Rough figures, taken from calculations and perturbed at random

We ran approximate HSE on a complex of Hf substituting for Y and F substituting for O (Hf_Y–F_O) in cubic Y2O3 and found that its complex binding energy for F_O^-1 + Hf_Y^+1 ⇌ (F_O–Hf_Y)^0 (isolated defects minus complex) is 0.23 eV.
We ran approximate HSE on Mg on In's site next to N on O's site in bixbyite In2O3 in Ia-3 and found that its complex binding energy for Fermi energy at the conduction band edge (isolated defects minus complex) is -0.94 eV.
We ran approximate HSE on a complex of Cd substituting for Ga and C substituting for Ga (Cd_Ga–C_Ga) in gallium nitride GaN and found that its (+1/0) charge transition level above the VBM is 0.87 eV.
When a complex of Ca substituting for Zr and C substituting for O (Ca_Zr–C_O) in baddeleyite (ZrO2) is calculated with approximate HSE (remark: the host may rearrange around C_O–Ca_Zr(+2)), the (+4/+2) charge transition level above the VBM is 2.75 eV.
We ran approximate HSE on Cr_i migration in hexagonal tungsten selenide WSe2 in P63/mmc (bulk 2H, charge state +1, unpaired electrons: 5) and found that its Em in the (0 0 1) plane is 0.45 eV.
We ran approximate HSE on a complex of Zr substituting for Al and N substituting for O (Zr_Al–N_O) in corundum (Al2O3) and found that its complex binding energy for N_O^-1 + Zr_Al^-1 ⇌ (N_O–Zr_Al)^-2 (isolated defects minus complex) is -0.47 eV.
We ran approximate HSE on a complex of an In vacancy defect and Sn substituting for In (Vac_In–Sn_In) in indium phosphide InP (remark: Sn_In–v_In can rearrange into a lower defect) and found that its (-1/-2) charge transition level above the VBM is 0.91 eV.
When La on Sr's site next to Na on Sr's site in tetragonal SrTiO3 in I4/mcm is calculated with approximate HSE (remark: sensitive to the host's soft mode; the perfect host can distort, which the reference lacks), the complex binding energy for La_Sr^+1 + Na_Sr^-1 ⇌ (La_Sr–Na_Sr)^0 (isolated defects minus complex) is -0.02 eV.
When a complex of S substituting for O and C substituting for O (S_O–C_O) in m-HfO2 is calculated with approximate HSE (remark: C_O–S_O(+6) may not be converged; C_O–S_O(+4) may not be converged; a level of C_O–S_O may be missing), the (+6/+4) charge transition level above the VBM is 2.37 eV.
We ran approximate HSE on a complex of Se substituting for S and Re substituting for Mo (Se_S–Re_Mo) in 2H-MoS2 and found that its (0/-1) charge transition level below the CBM is -0.3 eV.
When H_i migration in rhombohedral lanthanum aluminum oxide LaAlO3 in R-3c (rhombohedral, charge state +1) is calculated with approximate r²SCAN, the 3D migration barrier is 0.66 eV.
When diffusion of Zn-site Cu via Zn vacancies in zinc oxide ZnO (charge state -2, unpaired electrons: 1) is calculated with approximate HSE, the Em in the (0 0 1) plane is 1.5 eV.